Surrogate-model predictions

| Compound | System | Functional | Migration barrier [eV] |
|---|---|---|---|
| 4H-SiC | Lu hopping between interstitial positions, q = +3 | surrogate DFT-HSE06 | 2.38 |
| rutile TiO2 | Fe–vacancy pair moving on the Ti sublattice, q = -4 | ML-estimated DFT-r2SCAN | 1.78 |
| zinc-blende ZnSe | Nb–vacancy pair moving on the Zn sublattice, q = -1 | ML-predicted DFT-r2SCAN | 1.63 |
| garnet Y3Al5O12 | In hopping between interstitial positions, q = +1 | estimated DFT-HSE06 | 0.72 |
| rutile SnO2 | Sb hopping between interstitial positions, q = +1 | ML-DFT-r2SCAN | 0.75 |